Estimated by a model fitted to DFT

Crystal	Space group	System	Method	Result
cubic MgO	Fm-3m	Mn-N pair (Mn(i)–N(O))	ML-estimated HSE06	pair binding energy (positive if bound) for Fermi energy at the conduction band edge 0.06 eV
α-quartz SiO2	P3221	F on O's site next to Sb on Si's site	estimated HSE06	pair binding energy (positive if bound) for neutral defects 4.56 eV
diamond cubic Si	Fd-3m	interstitial F next to interstitial Fe	surrogate HSE06	pair binding energy (positive if bound) for (F(i)–Fe(i))^1+ formed from F(i)^1+ + Fe(i)^0 0.45 eV
4H-CSi	-	F-Na pair (F(i)–Na(C))	estimated HSE06	pair binding energy (positive if bound) for (Na(C)–F(i))^3- formed from Na(C)^2- + F(i)^1- 0.24 eV
CuAu-I ordered InGaAs2	P-4m2	Be on In's site next to interstitial Li, an ordered alloy	surrogate HSE06	pair binding energy (positive if bound) for neutral defects 0.92 eV
rutile O2Ti	-	Ga-C pair (Ga(Ti)–C(Ti))	ML-predicted HSE06	pair binding energy (positive if bound) for (C(Ti)–Ga(Ti))^3+ formed from C(Ti)^2+ + Ga(Ti)^1+ 0.72 eV
monoclinic Ga2O3	-	Si-C pair (Si(Ga)–C(Ga))	ML-predicted HSE06	pair binding energy (positive if bound) for Fermi energy at the conduction band edge 0.33 eV
zinc-blende SiGe	F-43m	H on Ge's site next to Sb on Ge's site, an ordered alloy	estimated HSE06	pair binding energy (positive if bound) for neutral defects 1.76 eV
monoclinic HfO2	P21/c	Ag on Hf's site next to interstitial O	ML-estimated HSE06	pair binding energy (positive if bound) for (Ag(Hf)–O(i))^3- formed from Ag(Hf)^3- + O(i)^0 0.62 eV
w-AlN	-	I-As pair (I(N)–As(Al))	surrogate HSE06	pair binding energy (positive if bound) for neutral defects 2.4 eV
wurtzite OZn	-	Mn-vacancy pair (Mn(i)–Va(O))	ML-HSE06	pair binding energy (positive if bound) for neutral defects 0.62 eV
2H-Se2W	P6_3/mmc	Nb-Mg pair (Nb(W)–Mg(W))	ML-HSE06	pair binding energy (positive if bound) for neutral defects 0.48 eV
monoclinic HfO4Zr	Pc	O-Y pair (O(i)–Y(Zr)), an ordered alloy	ML-estimated HSE06	pair binding energy (positive if bound) for neutral defects 0.73 eV
alpha-Al2O3	R-3c	Ag on Al's site next to Sn on Al's site	surrogate HSE06	pair binding energy (positive if bound) for neutral defects 5.35 eV
tetragonal O4SiZr	I4_1/amd	Zn-Zn pair (Zn(Zr)–Zn(Si))	ML-predicted HSE06	pair binding energy (positive if bound) for (Zn(Si)–Zn(Zr))^1- formed from Zn(Si)^0 + Zn(Zr)^1- 1 eV
monoclinic O2Zr	-	F-Re pair (F(i)–Re(Zr))	ML-HSE06	pair binding energy (positive if bound) for (Re(Zr)–F(i))^2- formed from Re(Zr)^1- + F(i)^1- -0.03 eV
zincblende GaP	F-43m	vacancy-Sn pair (Va(Ga)–Sn(Ga))	ML-estimated HSE06	pair binding energy (positive if bound) for (Sn(Ga)–Va(Ga))^1+ formed from Sn(Ga)^1+ + Va(Ga)^0 0.17 eV
tetragonal GeO2	-	Fe-Fe pair (Fe(i)–Fe(i))	estimated HSE06	pair binding energy (positive if bound) for (Fe(i)–Fe(i))^4+ formed from Fe(i)^2+ + Fe(i)^2+ -0.68 eV
zincblende AsGa	-	Sc-N pair (Sc(Ga)–N(As))	ML-predicted HSE06	pair binding energy (positive if bound) for (N(As)–Sc(Ga))^0 formed from N(As)^0 + Sc(Ga)^0 0.54 eV
2H-WS2	P63/mmc	Ag on W's site next to Se on S's site	ML-HSE06	pair binding energy (positive if bound) for (Ag(W)–Se(S))^0 formed from Ag(W)^0 + Se(S)^0 0.08 eV
zincblende CdTe	F-43m	I-Ca pair (I(Te)–Ca(Cd))	ML-HSE06	pair binding energy (positive if bound) for neutral defects 0.18 eV
molybdenite (MoS2)	P6_3/mmc	F-La pair (F(i)–La(Mo))	ML-predicted HSE06	pair binding energy (positive if bound) for neutral defects 1.18 eV
wurtzite GaN	P6_3mc	Cl-Si pair (Cl(i)–Si(Ga))	ML-HSE06	pair binding energy (positive if bound) for (Si(Ga)–Cl(i))^1+ formed from Si(Ga)^1+ + Cl(i)^0 0.21 eV
cubic InP	F-43m	Mg-Ca pair (Mg(In)–Ca(In))	ML-estimated HSE06	pair binding energy (positive if bound) for (Ca(In)–Mg(In))^0 formed from Ca(In)^1- + Mg(In)^1- + 2 h⁺ 0.04 eV
cassiterite (O2Sn)	-	P-Mg pair (P(O)–Mg(Sn))	ML-estimated HSE06	pair binding energy (positive if bound) for Fermi energy at the conduction band edge 0.04 eV
bixbyite In2O3	-	N-F pair (N(i)–F(i))	ML-predicted HSE06	pair binding energy (positive if bound) for neutral defects 1.84 eV
tetragonal SrTiO3	I4/mcm	Ge on Sr's site next to interstitial H	surrogate HSE06	pair binding energy (positive if bound) for Fermi level at the host's own trapped hole's level 0.49 eV
β-N4Si3	P6_3/m	Si-In pair (Si(N)–In(Si))	ML-HSE06	pair binding energy (positive if bound) for (In(Si)–Si(N))^0 formed from In(Si)^1- + Si(N)^1+ 0.75 eV
cubic diamond (C)	-	Ni-Na pair (Ni(i)–Na(i))	estimated HSE06	pair binding energy (positive if bound) for Fermi energy at the conduction band edge 2.09 eV
cubic SeZn	-	vacancy-Ca pair (Va(Zn)–Ca(Zn))	estimated HSE06	pair binding energy (positive if bound) for (Ca(Zn)–Va(Zn))^1- formed from Ca(Zn)^0 + Va(Zn)^1- 0.33 eV
cubic GaSb	-	H-Sr pair (H(i)–Sr(Ga))	ML-predicted HSE06	pair binding energy (positive if bound) for (Sr(Ga)–H(i))^0 formed from Sr(Ga)^1- + H(i)^1+ 0.61 eV
BN	F-43m	In on B's site next to W on B's site	ML-predicted HSE06	pair binding energy (positive if bound) for (In(B)–W(B))^1- formed from In(B)^0 + W(B)^1- 0.55 eV